Estimates, from a fitted model

Under ambient conditions, HoSi2V2 has an ML-estimated bulk modulus of 110 GPa.
In Cd(AsS2)2, ML-estimated Debye characteristic temperature is 208 K.
The ML-estimated characteristic Debye temperature of Zn0.64Pt0.36Al2 has a value of 399 K.
In0.33Al0.67P (RT): ML-estimated band gap = 2.40 electron volts
Regarding Ba2HfS2O2, its ML-estimated band gap is 3.39 eV.
Typical value at room temperature, ML-estimated elastic constant C33 of OAl3: 180 GPa
Ca1.8Ba0.2Ni7 has an ML-estimated shear modulus that is 52 GPa.
The standard ML-estimated volume per atom of triclinic Na9H6Se2N2O (space group P-1, No. 2) is 16.7 Å³.